Machine-learning estimates, not calculations

β-Si3N4 in P63/m, C_N-Sc_Si complex / ML-predicted HSE06 (remark: shallow levels aren't counted) / -1/-2 level relative to the VBM 3.06 eV
2H-AlN, Ca_Al-Na_Al pair / surrogate HSE06 (remark: shallow levels aren't counted) / transition level above valence band (-1/-2) 1.74 eV
HfZrO4 in Pc, nearest-neighbor pair of P on the Zr site and a C atom occupying an O site, an ordered alloy / surrogate HSE06 (remark: shallow levels aren't counted) / position of the +7/+5 level above the VBM 1.95 eV
monoclinic HfO2, complex of Se replacing an O atom and Ti at a Hf site / estimated HSE06 (remark: shallow levels aren't counted) / transition level above valence band (+4/+2) 1.39 eV
α-quartz SiO2, Sc_Si-C_i complex / surrogate HSE06 (remark: shallow levels aren't counted) / 0/-1 thermodynamic level (from VBM) 4.5 eV
HfSiO4 in I41/amd, nearest-neighbour pair of substitutional Be on the Si site and Na at a site normally held by Si / ML-predicted HSE06 (remark: shallow levels aren't counted) / -4/-5 thermodynamic level (from VBM) 3.82 eV
4H-SiC in P63mc, interstitial Na atom adjacent to an interstitial O atom / ML-HSE06 (remark: shallow levels aren't counted) / ε(+1/-1) above the valence band maximum 2.14 eV
m-ZrO2, complex of one Ca atom in place of a host Zr atom and As on the O sublattice at nearest-neighbour separation / surrogate HSE06 (remark: shallow levels aren't counted) / +1/0 level relative to the VBM 2.65 eV
monoclinic Ga2O3, one P atom in place of a host O atom in the first coordination shell of F on the O sublattice / ML-estimated HSE06 (remark: shallow levels aren't counted) / transition level above valence band (+4/+2) 1.51 eV
rock-salt MgO, Sc at a site normally held by Mg paired with the I-on-O substitution at nearest-neighbour distance / ML-estimated HSE06 (remark: shallow levels aren't counted) / 0/-2 ionization level above the VBM 6.52 eV
wurtzite GaN, nearest-neighbour pair of Si at a site normally held by N and an extra Be atom between lattice sites / surrogate HSE06 (remark: shallow levels aren't counted) / thermodynamic charge transition level (+2/+1) from the valence band 0.47 eV
ZrSiO4 in I41/amd, single Sc atom replacing Si adjacent to Al at a site normally held by Zr / surrogate HSE06 (remark: shallow levels aren't counted) / (-1/-2) level measured from the valence band maximum 1.53 eV
alpha-Al2O3 in R-3c, complex of I at a site normally held by O and Ni at a site normally held by Al at nearest-neighbour separation / estimated HSE06 (remark: shallow levels aren't counted) / ε(+2/+1) referenced to the valence band edge 1.17 eV
CaF2 in Fm-3m, complex of C substituting for Ca and Sr in place of one Ca atom / estimated HSE06 (remark: shallow levels aren't counted) / transition level above valence band (-4/-6) 9.21 eV
zinc-blende InP, complex of C on the P site and a Cr_i interstitial / ML-HSE06 (remark: shallow levels aren't counted) / E(+1/0) − E_VBM 0.83 eV
cubic BN, Ni_i interstitial next to an extra, interstitial oxygen atom / estimated HSE06 (remark: shallow levels aren't counted) / transition level for +1/0 relative to the VBM 2.74 eV